NbCoRh₂ in P4/mmm by ML-DFT-r2SCAN → bulk resistivity times mean free path along the axis where the product is largest 14.3 ×10⁻¹⁶ Ω m²
Sc₃CuN in P4/mbm by ML-DFT-r2SCAN → bulk resistivity times mean free path along the axis where the product is largest 28.0 ×10⁻¹⁶ Ω m²